Estimates, from a fitted model

For each compound: ML-estimated Young's modulus [GPa]; ML-estimated Debye temperature [K]
Ir3Sn4 = 160 240
Ti2Ge0.5As0.5C (space group P63/mmc) = 280 610
ZrTiMoC3 = 440 740
OsF = 120 250
Ni(PO3)2 = 130 560
Li2In5Ru = 80 230
HfFeBi = 130 230
Ti0.96Zn0.04C0.98 (space group Fm-3m) = 430 900
MgGe12 = 90 320
Ti0.04Ta0.96C = 512 600
LiCa4Sb3 = 60 270
LuGa3C3 = 270 510
ZrCoSi = 260 450
SiPt3 = 180 250
ZrC0.564In0.376 = 220 450
Ta0.21Sc0.79C = 320 660
Li2B = 42 510
Ti3AlN = 230 550
Ba2GdRuO6 = 170 390
PNbMo2O8 = 160 470
GaFe3W = 260 410
MnCoZn2 (space group Fm-3m) = 150 360
Au0.89Co0.11 = 90 170
Sc0.02Ti0.98N0.98 (space group Fm-3m) = 460 860